We used a machine-learned model to estimate what the named method would give for every value below; these are not calculations or measurements. Some random noise has been added.

The ML-HSE06 data give the binding energy (cost of moving the two defects far apart, all species neutral) for the 1NN complex of interstitial C with an extra Ag atom between lattice sites in bulk 2H-WS2 as about -0.2 eV.
Our ML-HSE06 estimate of the binding energy (cost of moving the two defects far apart, all species neutral) for substitutional N on the O site as a nearest neighbour of the Ti monovacancy in TiO2 (I41/amd) is 1.43 eV.
In ML-HSE06, the pairing energy (isolated neutral defects minus neutral pair, positive if bound) associated with the nearest-neighbour pair of vanadium on the Te sublattice and In occupying one Te site in monolayer MoTe2 is 0.9 eV.
Our ML-HSE06 estimate of the pair binding energy for a complex of the Zn_Si substitutional defect and the Ru_Si substitutional defect at nearest-neighbour separation in orthorhombic Si2N2O (remark: all defects neutral) is 2.50 eV.
System: the first-neighbour pair formed by Br at a site normally held by O and a single Na interstitial in wurtzite ZnO; functional: ML-HSE06; binding energy (energy released when two neutral defects form a neutral pair): about -0.2 eV.
The binding energy (drop in energy from two distant neutral defects to one neutral pair) that ML-HSE06 assigns to substitutional Ca on the In site in the first coordination shell of interstitial Au in zinc-blende InP is 1.4 eV.
